Estimates for ideal, clean interfaces

Formula & Method & Remark & Work of separation [J/m²] \\
\hline
Pm-3m AuZn(110) on I4/mmm NbPd3(101) & ML-estimated r²SCAN+rVV10 & - & 3.5 \\
P63/mmc Co(0001) on I4/mcm CuAl2(211) & ML-estimated r²SCAN+rVV10 & - & 3.6 \\
CeO2(111) deposited on RbO(011) & ML-estimated r²SCAN+rVV10 & - & 0.4 \\
Cu2ZnGeSe4(001) deposited on WO3(001) & ML-estimated r²SCAN+rVV10 & - & 0.5 \\
Yb(110) deposited on YbIn(110) & ML-estimated r²SCAN+rVV10 & - & 1.7 \\
Pmmn Cu3Ge(100) on P-62m TaN(10-10) & ML-estimated r²SCAN+rVV10 & - & 2.9 \\
Mo3Ga(110) deposited on Pt2Te3(0001) & ML-estimated r²SCAN+rVV10 & - & 2.4 \\
Rh(001)/Al-ended Ta2AlC(0001) (211 MAX structure) & ML-estimated r²SCAN+rVV10 & this method has passed no lab check, and failed one on pairs that react & 5.7 \\
CaGeN2(001) deposited on Bi2GeO5(100) & ML-estimated r²SCAN+rVV10 & - & 2.8 \\
Cr(110)/ZnTiO3(10−14) (ilmenite structure) & ML-estimated r²SCAN+rVV10 & this method failed a lab check: a work of adhesion's change between two substrates & 2.3 \\
Gd3BiO3(20-1) deposited on RbErO2(0001) & ML-estimated r²SCAN+rVV10 & - & 0.5 \\
cubic SrZrO3(110) deposited on CdSnAs2(100) & ML-estimated r²SCAN+rVV10 & - & 0.6 \\